Estimated by a model fitted to DFT

rutile TiO2 (P42/mnm), Hf on Ti's site next to interstitial F / ML-HSE / binding energy (energy released on pairing) for Hf(Ti)⁰ + F(i)⁻ -> (Hf(Ti)-F(i))⁻ 0.05 eV
β-Ga2O3 (C2/m), C on O's site next to Y on Ga's site / estimated HSE (remark: shallow levels aren't counted) / (+/0) CTL above the VBM 2.71 eV